ML estimates for possibly hypothetical materials.

Formula & Space group & System & Functional & E$_{vac}$ − E$_{VBM}$ [eV] \\
\hline
Cd$_{4}$MgTe$_{5}$ & I$\bar{4}$m2 & (110) surface & ML-r2SCAN & 5.70 \\
Re3S4Br & P21/c & (111) surface & ML-r2SCAN & 5.91 \\